Machine-learning estimates for possibly hypothetical materials

Within ML-r²SCAN with HSE06 band edges, Al replacing Zn in Ga2ZnS4 (No. 82) (in the growth that favours it most) (remark: further charges may be stable) is found to have a ΔHf (EF = E_VBM + Eg/2) of -0.20 eV.